ScPaGe2O8 in I-4m2 | ML-r²SCAN shifted to the HSE06 gap+SOC | predicted onset above band gap: 0.094 eV
Fr2TlLaF6 in Fm-3m | ML-r²SCAN shifted to the HSE06 gap+SOC | predicted onset above band gap: 0.133 eV